# Approximate values from a learned model (not first-principles results)

[an ML model of the study of adsorption in HSE06+D4 (starting from r²SCAN's structures)] (0001) GaFe8Zr3 surface [P3m1, trigonal]: H* adsorption energy ΔE_ads (hybrid DFT, HSE06+D4) = -0.93 eV